According to ML-r²SCAN+rVV10, monolayer α-In2Se3 (octahedral In down) on Al(100) has a work per unit area to rigidly separate the interface of 4.03 J/m².
According to ML-r2SCAN meta-GGA, Ta2C in P42/mnm, No. 136 has an electron-phonon resistivity at 300 K of 23.3 μΩ-cm.
According to ML-r2SCAN meta-GGA, the ScAg/diamond(111) contact has an interfacial energy σ of 2.02 J/m².
According to ML-r2SCAN meta-GGA, BiAmO3 in R-3, No. 148 has an electron effective mass m* of 6.6 m_e.
At the ML-r2SCAN meta-GGA level, Ti2Zr4Hf4P9 in Cmcm, No. 63 shows an estimated E_gap of 0.00 eV.
At the ML-r2SCAN meta-GGA level, the Ir host with Se solute at T = 750 K shows a free energy of grain boundary segregation of -1.37 eV.
According to ML-r2SCAN meta-GGA, crystalline NbCd on amorphous HfSiO4 (remark: a learned potential made the glass; this method failed a lab check) has an effective work function (EWF) of 4.04 eV.
According to ML-r2SCAN meta-GGA, a (011)-oriented surface of Ta3MgO8 in Immm, No. 71 has a vacuum work function of 3.84 eV.
At the ML-r²SCAN+rVV10 level, cubic Co2MnSi(111) deposited on rhombohedral KYS2(0001) (remark: this method failed a lab check) shows a work of separation of 0.51 J/m².
According to ML-r2SCAN meta-GGA, a neutral N monovacancy (V_{N}) in BeSiN2 in Pna21, No. 33 (under nitrogen-rich conditions) has an E_form of 6.32 eV.
According to ML-r2SCAN meta-GGA, Zr3Nb in Pmm2, No. 25 has an incompressibility of 107 GPa.
According to ML-r²SCAN with hybrid band edges, amorphous ZnCaO2 on monolayer WS2 (remark: a learned potential made the glass; this method failed a lab check) has an electron injection barrier of 1.76 eV.
At the ML-HSE06 + spin-orbit coupling level, Zn0.125Cd0.8125Mg0.0625Te/Cd0.5625Mg0.4375Te on CdTe(110) (remark: this method failed a lab check) shows a valence-band edge of Zn0.125Cd0.8125Mg0.0625Te above that of Cd0.5625Mg0.4375Te of 0.26 eV.
At the ML-r²SCAN+rVV10 level, the Al(111)–Ti-terminated Ti2GaC(0001) interface (remark: this method failed a lab check) shows a work of separation of 3.87 J/m².
According to ML-r²SCAN+U and HSE06, VInMn2O6 in R3, No. 146 has a static εr of 27.9.
At the ML model of a dielectric-dependent hybrid + spin-orbit coupling level, the interface of Ag0.5Na0.5TaO3 with Sr0.5Ca0.5Hf0.5Sn0.5O3 (substrate: Ba0.5Pb0.5TiO3(001)) (remark: this method failed a lab check) shows a valence-band edge of Na0.5Ag0.5TaO3 above that of Sr0.5Ca0.5Hf0.5Sn0.5O3 of 1.07 eV.
According to ML-r2SCAN meta-GGA, NiCsGeP2 in I-4m2, No. 119 has a shear modulus of 22.3 GPa.
At the ML-r²SCAN with HSE06 band edges level, the RuGa/Ge(111) contact (remark: this method failed a lab check) shows a Schottky barrier height for electrons of 0.68 eV.
At the ML-r²SCAN+rVV10 level, amorphous W52Ge48 oxide (remark: a learned potential made the glass) shows a density of 4.69 g/cm3.
At the ML-r2SCAN meta-GGA level, HgSr4As2S2 in I4/mmm, No. 139 shows an estimated E_gap of 0.53 eV.
According to ML-r²SCAN+rVV10, cubic FeSi(110) deposited on cubic Y3Al5O12(110) (remark: this method failed a lab check) has a work of separation of 1.88 J/m².
According to ML-r²SCAN with HSE06 band edges, interstitial Ba in BaGe(PO4)2 in C2/m (in the growth that favours it most) (remark: further charges may be stable) has an energy of defect formation with the Fermi level at the gap centre of 4.11 eV.
According to ML-r2SCAN meta-GGA, the (Mg_Ag + Ag_Mg) defect complex in Ga12AgMg3 in P4/mmm, No. 123 (charge: 0) has a ΔE for site exchange of a nearby atom pair of -0.06 eV.
At the ML-r²SCAN+rVV10 level, a (111)-oriented surface of InZnTi2 in Fm-3m, No. 225 shows an E_surf of 1.85 J/m².